Surrogate-model predictions

| crystal | symmetry | system | method | remark | result |
|---|---|---|---|---|---|
| SiC | - | interstitial In atoms in the +3 charge state, 3C | ML-r2SCAN | - | rate-limiting migration barrier 3.27 eV |
| HfO2 | P21/c | -5 state of B_Hf + V_Hf complex, monoclinic | surrogate r2SCAN | - | migration barrier 2.52 eV |
| Si | Fd-3m | W(i) in charge state 0, diamond-cubic | ML-estimated HSE06 | - | migration enthalpy 1.86 eV |
| β-Ga2O3 | - | rhenium replacing a gallium atom paired with interstitial carbon | ML-predicted HSE06 | shallow levels aren't counted | position of the +5/+4 level above the VBM 1.05 eV |
| HfZrO4 | Pc | Al on the Hf site next to a Cu_Hf substitution, an ordered alloy | ML-estimated HSE06 | shallow levels aren't counted | transition level above valence band (0/-1) 1.03 eV |
| HfSiO4 | I41/amd | substitutional S on the O site and a single Cl interstitial side by side | ML-estimated HSE06 | shallow levels aren't counted | transition level above valence band (+1/0) 3.6 eV |
| wurtzite GaN | P63mc | vacant Ga site beside the Ga vacancy | ML-predicted HSE06 | - | complex binding energy, v_Ga(-2) + v_Ga(-2) → v_Ga–v_Ga(-4) -0.75 eV |
| monoclinic ZrO2 | - | 1NN complex of Y occupying one Zr site with substitutional As on the O site | ML-estimated HSE06 | shallow levels aren't counted | transition level above valence band (+4/+2) 2.03 eV |
| Al2O3 | - | Re_Al–V_Al pair, q = -4, θ-phase | ML-predicted HSE06 | - | rate-limiting migration barrier 2.68 eV |
| wurtzite AlN | P63mc | complex of one Ca atom in place of a host Al atom and one N atom in an interstitial position at nearest-neighbour separation | surrogate HSE06 | - | association energy for Ca_Al(-1) + N_i(+1) → Ca_Al–N_i(0) 1.05 eV |
| c-BN | - | copper at a boron site next to interstitial carbon | surrogate HSE06 | shallow levels aren't counted | (+1/0) level measured from the valence band maximum 1.28 eV |
| Y2O3 | Ia-3 | mobile interstitial S in charge state -2, bixbyite | ML-HSE06 | - | kinetic barrier to long-range diffusion 1.73 eV |
| diamond | - | Se on the C sublattice adjacent to substitutional N on the C site | estimated HSE06 | shallow levels aren't counted | +2/+1 level relative to the VBM 0.68 eV |